{"formula": "PbNpYO6", "sg": "P-1", "xc": "ML-r²SCAN shifted to the HSE06 gap", "n at 589 nm": 2.27}